Surrogate-model predictions for known or invented materials (not calculations)

We ran ML-r2SCAN on the (101) H$_{2}$HgO$_{4}$Sn surface (space group I$\bar{4}$, no. 82) and found that its surface energy is 0.45 J/m2.
We ran ML-r2SCAN on stannite-type Cu$_{2}$FeGeSe$_{4}$ (remark: without LO-TO splitting) and found that its top optical phonon is 259 cm-1.
When O$_{24}$Pb$_{8}$TiZr$_{7}$ (space group Pm$\bar{3}$m, no. 221) is calculated with ML-r2SCAN, the shear modulus is 76 GPa.
When lithium trifluoroberyllate (space group P1, no. 1) is calculated with ML-r2SCAN, the electronic permittivity by r2SCAN is 1.86.
When Al$_{3}$Cd$_{2}$La$_{3}$Sb$_{10}$ (space group P2, no. 3) is calculated with ML-r2SCAN+rVV10, the energy of formation is -0.57 eV/atom.
We ran ML-r2SCAN on Bi$_{3}$C$_{6}$Hf$_{5}$Zr$_{6}$ (space group Pm$\bar{3}$m, no. 221) and found that its estimated band gap is 0.00 eV.
When the zinc self-interstitial in ordered Cd$_{0.8}$Zn$_{0.2}$Te (space group I$\bar{4}$, no. 82) (optimal growth conditions for forming the defect) is calculated with ML-r2SCAN+rVV10 with HSE06 band edges (remark: further charges may be stable), the formation energy with Fermi level in mid gap is 1.43 eV.
We ran ML-r2SCAN on CeLi$_{2}$Pb$_{2}$S$_{4}$ (space group C2/m, no. 12) and found that its estimated band gap is 0.39 eV.